Neural-network predictions for real and hypothetical materials:

In0.8125Ga0.1875As/In0.75Ga0.25As0.875P0.125 on InP(001) / ML-HSE06 with spin–orbit coupling (remark: this method failed a lab check) / conduction band lineup (second layer measured from the first layer): 0.07 eV
MgZn3S4 in Cm / ML-r2SCAN+rVV10 / shear modulus G: 29.6 GPa
monoclinic barium germanate in C2/c, no. 15, substitutional N on the O site / ML-r2SCAN with HSE06 band edges (remark: further charges may be stable) / (0/-) thermodynamic transition level above the valence band edge: 2.25 eV
monoclinic CaHgAu4O8 (calcium mercury gold oxide) in P2/c, no. 13 / ML-DFT-HSE06 / estimated VBM–CBM gap: 2.57 eV
junction between In0.25Al0.25Ga0.5As0.25Sb0.75 and In0.1875Al0.8125As0.5Sb0.5, coherently strained to (001)-oriented InP / ML-HSE06 with spin–orbit coupling (remark: this method failed a lab check) / conduction band lineup (second layer measured from the first layer): 0.14 eV
cubic CaCd7Te8 (calcium cadmium telluride) in F-43m, no. 216, (110) facet / ML-r2SCAN+rVV10 / surface energy: 0.37 J/m2
tetragonal Li2BeSnS4 (lithium beryllium tin sulfide) in I-42m, no. 121, (100) facet / ML-r2SCAN+rVV10 / valence band maximum below the vacuum level: 6.58 eV
non-crystalline As22Sb30Al15Te33 / ML-r2SCAN+rVV10 (remark: a learned potential made the glass) / Young's modulus (Y): 30.0 GPa
rhombohedral B6GeMgO18Sr6 in R-3, no. 148, substitutional Cr on the Ge site / ML-DFT-HSE06 (remark: further charges may be stable) / (0/-) thermodynamic transition level above the valence band edge: 1.99 eV
monoclinic strontium copper tellurate in C2/c, no. 15, neutral O monovacancy, O-rich conditions / ML-r2SCAN+U / defect formation enthalpy ΔHf: 2.81 eV
orthorhombic SSeZn2 in Pca21, no. 29, neutral S monovacancy, S-rich conditions / ML-r2SCAN+rVV10 / defect formation enthalpy ΔHf: 4.05 eV
In2TeS2 in I41md / ML-r2SCAN+rVV10 (remark: without LO-TO splitting) / highest optical phonon frequency at Γ: 339 cm-1
monoclinic Ge2NbO6 in P21/c, no. 14, O monovacancy / an ML model of the study of a defect (r2SCAN, against HSE06's band edges) (remark: further charges may be stable) / ΔEf of the defect at midgap under optimal growth conditions for its formation: 1.35 eV
tetragonal Sc5NiAl4 intermetallic in P4/mmm, no. 123, (105) facet / ML-DFT-r2SCAN / surface energy: 1.41 J/m2
crystalline Lu electrode on a-Al2O3, with 4.5 interfacial O atoms per nm² / ML-DFT-r2SCAN (remark: a learned potential made the glass; this method failed a lab check) / effective workfunction Φ_eff: 3.22 eV
cubic SrPd2 (100) deposited on rhombohedral NiS (11-20) / ML-r2SCAN+rVV10 (remark: this method failed a lab check) / ideal work of separation (W_sep): 2.24 J/m2
Hg3OCl2 in P-1 / ML-DFT-r2SCAN (remark: without LO-TO splitting) / highest optical phonon frequency at Γ: 513 cm-1
hexagonal LuFe3Ag2Pt intermetallic in P-62m, no. 189, (10-10) facet / ML-r2SCAN+rVV10 / surface energy: 1.69 J/m2
triclinic HfZrC2 (hafnium zirconium carbide) in P1, no. 1 / ML-DFT-r2SCAN / ρ(300 K): 20.7 μΩ-cm
Pnma LaScO3(001) on P63/mmc Ta2AlC(0001) / ML-r2SCAN+rVV10 (remark: this method failed a lab check) / ideal work of separation (W_sep): 2.66 J/m2
trigonal RaMg2As2 (radium magnesium arsenide) in P-3m1, no. 164, As interstitial / ML-r2SCAN+rVV10 with HSE06 band edges (remark: further charges may be stable) / (0/-) thermodynamic transition level above the valence band edge: 1.11 eV
triclinic Nd2Mn36Hg intermetallic in P1, no. 1 / ML-DFT-r2SCAN / E_form: 0.04 eV atom⁻¹
tetragonal C3N3Nb2Ti2Zr2 in P-42m, no. 111 / ML-DFT-r2SCAN / estimated VBM–CBM gap: 0.00 eV
tetragonal dicalcium silicate (001) in I4/mmm, no. 139 / ML-DFT-r2SCAN / surface energy: 0.89 J/m2